Estimates, from a fitted model

K3CrB3N3O4 -> ML-estimated volume per atom: 13.9 Å³ per atom
Mg2W3O8 -> ML-estimated fundamental band gap: 1.7 electron-volts